Estimates, from a fitted model

Columns: ML-estimated enthalpy of formation [eV/atom]; ML-estimated average atomic volume [Å³]
Li2Tl2ZnSe5 -0.68, 24.9
LiAlH2CO5 -2.07, 9.32
Sn0.9Si0.1P -0.16, 22.6
HfAl1.3Zn1.7 -0.44, 16.56
LiBrO3 -0.74, 13.27
Ca3O4 -2.89, 13.71
PrBiCl6 -1.81, 27.3
SbF5 [C2/m] -2.27, 15.01
OsCdCl6 -0.84, 25.0
Co2S -0.32, 12.16
In2NiO4 -1.71, 12.01
Ga0.417Sr1.668O3 -2.58, 14.60
Zn3Rh -0.36, 13.89
CrCd5O8 -1.46, 13.68
GdLa2 -0.05, 35.6
NdOs2 -0.14, 18.66